# Surrogate-model predictions for real and hypothetical materials

Q: What does ML-SCAN give for Se₅Sr₆Te in C2/m?
A: The predicted band gap is 2.48 eV.

Q: What does ML-r2SCAN give for N₈U₃Zr₅ in R3̄m?
A: The predicted band gap is 0.00 eV.

Task: estimate the ML-r2SCAN result for InMg₃Sr₄ in Pmm2.
Answer: predicted band gap 0.00 eV

Q: What does ML-r²SCAN+rVV10 give for In3PdSe5S in Pmc21?
A: The predicted band gap is 0.00 eV.